Estimates for ideal, clean interfaces

Q: What does ML-estimated r2SCAN+rVV10 give for fluorite-type PtIn2(111)/cubic Ir(111)?
A: The interface separation energy is 3.07 J m-2.

Q: What does ML-estimated r2SCAN+rVV10 give for Sr(001)/ZnGa2O4(001) (remark: this method failed a lab check: a work of adhesion's change between two substrates)?
A: The work of interfacial separation per unit area is 1.69 J m-2.